Values estimated by a neural network for real and hypothetical materials (not calculations)

compound & method & remark & ΔV$_{th}$ [V] \\
\hline
amorphous SiO$_{2}$/HfO$_{2}$ gate stack with 75% Ta–25% Sm oxide dipole layer & ML-r²SCAN & a learned potential made the glass; this method failed a lab check; the HfO2 is largely crystalline & -0.19 \\